the C8K6Ni(0 0 1) surface [I4/mmm, no. 139] (from the bulk band edges) was studied in ML-HSE06 hybrid DFT, where its ionization potential equals 3.07 eV.

Within ML-r2SCAN meta-GGA, amorphous Zn0.62W0.26P0.12O1.7 (remark: a learned potential made the glass) is found to have a static dielectric constant ε_0 of 10.8.

LaYAg4Pt8Au4 [Amm2] was studied in ML-r2SCAN meta-GGA, where its bulk modulus equals 157 GPa.

Within ML-r2SCAN meta-GGA, the TaNi2Ga/ZnSe (001) interface is found to have an interfacial energy of 0.90 J/m2.

Within ML-r2SCAN meta-GGA, the WIr/Cd2SeTe (001) interface is found to have an interfacial energy of 1.49 J/m2.

C8O11Zr17 [R-3c, no. 167] was studied in ML-r2SCAN meta-GGA, where its shear elastic modulus equals 111 GPa.

the BPt3(1 1 0) surface [Fm-3m, no. 225] was studied in ML-DFT (PBEsol), where its work function φ equals 5.34 eV.

La2Al3Sn2 [C2/m] was studied in ML-r2SCAN meta-GGA, where its bare plasma frequency ω_pl equals 3.69 eV.

The (109) surface of LaCoAl6 [P4/mmm] was studied in ML-RPBE, where its E_ads(S) from RPBE equals -1.96 eV.

GeLi2O3 [C2/c, no. 15] was studied in ML-r2SCAN meta-GGA, where its static ε_r equals 15.0.

CrHfO6Sn [P1, no. 1] was studied in ML-r²SCAN+U, where its average electron effective mass equals 5.1 m_0.

Within ML-r2SCAN meta-GGA, the BaCa2F7(1 1 1) surface [C2/m, no. 12] is found to have a surface energy σ of 0.43 J/m2.

a stack with a mixed oxide of tantalum (75%) and gadolinium (25%) between amorphous SiO2 and amorphous HfO2 was studied in ML-r2SCAN meta-GGA (remark: a learned potential made the glass; this method failed a lab check; the HfO2 is largely crystalline), where its V_th shift equals -0.173 V.

Within ML-r²SCAN+rVV10, the Bi2Ti(0001) surface [P-3m1, no. 164] is found to have a work function φ of 4.28 eV.

Cu4Ir3Sn2Y2Zn2 [P-62m, no. 189] was studied in ML-r²SCAN, quasi-harmonic to first order, where its direction-averaged linear expansion coefficient α_L(300 K) computed with the r2SCAN functional equals 12.7 ppm/°C.

Within ML-r²SCAN+rVV10, the BaCu2Ge(10-14) surface [R-3m, no. 166] is found to have a work function φ of 2.90 eV.

amorphous S0.61As0.21Se0.18 was studied in ML-r²SCAN+rVV10 (remark: a learned potential made the glass), where its per-atom formation energy equals 0.03 eV atom⁻¹.

Within ML-r²SCAN+rVV10 with HSE06 band edges, the Mg (0001) (P63/mmc)/Ba2NF (0001) (R-3m) interface (remark: this method failed a lab check) is found to have a Schottky barrier height for electrons of 0.92 eV.

amorphous B0.5Zr0.5O1.07N0.46 on GaN was studied in ML-r²SCAN with hybrid band edges (remark: a learned potential made the glass; this method failed a lab check), where its conduction band offset (CBO, the insulator minus the semiconductor) equals 1.65 eV.

A dilute Ca impurity in Ni [Fm-3m, no. 225] was studied in ML-r2SCAN meta-GGA, where its enthalpy of solution from the pure element equals 1.81 eV.

Within an ML model of a dielectric-dependent hybrid + SOC, K0.5Na0.5Ta0.75Nb0.25O3/KTa0.75Nb0.25O3 on SrTiO3(001) (remark: this method failed a lab check) is found to have a band offset CBM(second layer) − CBM(first layer) of -0.18 eV.

Within ML-r2SCAN meta-GGA, Ba4PtS3 [Cmcm] is found to have an average electron effective mass of 0.60 m_0.

Within ML-r²SCAN+rVV10, B2CoSe4 [I-4, no. 82] is found to have a formation enthalpy of -0.18 eV atom⁻¹.

amorphous Ge0.42Te0.27Sn0.18Se0.13 was studied in ML-r2SCAN meta-GGA (remark: a learned potential made the glass), where its static dielectric constant ε_0 equals 34.6.